- MgV5Ga2Rh6 (Pmmm): ML-r2SCAN meta-GGA log moment slope with log volume 2.76
- Ca2CoSbO6 (I4/mmm): ML-r2SCAN+U log moment slope with log volume 0.06
- CuSb2O2F9 (P21): ML-r2SCAN+rVV10 log moment slope with log volume -0.04
- Co4Rh (I4/m): ML-r2SCAN meta-GGA log moment slope with log volume 0.43
- Sc2Co3Ga (R-3m): ML-r2SCAN meta-GGA log moment slope with log volume 1.20
- MgFeCu(PO4)2F2 (P-1): ML-r2SCAN+U log moment slope with log volume 0.06
- La16Co8O33 (I-4): ML-r2SCAN+U log moment slope with log volume 0.13
- MnGeF6 (P21/c): ML-r2SCAN+U log moment slope with log volume -0.01
- Gd10ScIn6O3 (P-1): ML-r2SCAN meta-GGA log moment slope with log volume 0.05
- TiIrAl (P63/mmc): ML-r2SCAN meta-GGA log moment slope with log volume 3.08
- IrBa4 (R-3m): ML-r2SCAN meta-GGA log moment slope with log volume -0.81
- CuZn5Se8 (F-43m): ML-r2SCAN+rVV10 log moment slope with log volume 1.66